Surrogate-model predictions

* P63/mmc V2AlC(0001) on I41/amd Sn(110): ML-r2SCAN+rVV10 interfacial work of separation 3.12 J/m²
* P-3m1 SiTe2(01-11) on I4/m Nb4N5(100): ML-r2SCAN+rVV10 interfacial work of separation 1.48 J/m²
* orthorhombic BaMgF4(010) covered by monoclinic Ga2O3(100): ML-r2SCAN+rVV10 interfacial work of separation 0.7 J/m²
* cubic MgSc2S4(110) covered by cubic La2Zr2O7(110): ML-r2SCAN+rVV10 interfacial work of separation 0.77 J/m²
* Pnma Pt3Ge2(100) on Pbam Y4C5(110): ML-r2SCAN+rVV10 interfacial work of separation 3.12 J/m²
* orthorhombic FeSe2(001) covered by orthorhombic Ag3Sn(001): ML-r2SCAN+rVV10 (remark: this method failed a lab check: work of separation) interfacial work of separation 1.37 J/m²
* hexagonal Ti2AlN(0001) covered by tetragonal TaP(101): ML-r2SCAN+rVV10 interfacial work of separation 4.46 J/m²
* trigonal ZrS2(0001) covered by hexagonal Si3N4(0001): ML-r2SCAN+rVV10 interfacial work of separation 0.44 J/m²
* orthorhombic BeSiN2(010) covered by cubic PtIn2(111): ML-r2SCAN+rVV10 (remark: this method failed a lab check: work of separation) interfacial work of separation 1.08 J/m²
* hexagonal Os(10-10) covered by cubic Ca(111): ML-r2SCAN+rVV10 interfacial work of separation 3.03 J/m²
* orthorhombic Pt2Ge3(100) covered by cubic ZrRu(110): ML-r2SCAN+rVV10 interfacial work of separation 3.51 J/m²
* tetragonal Mo5Si3(110) covered by trigonal SiTe2(0001): ML-r2SCAN+rVV10 interfacial work of separation 2.69 J/m²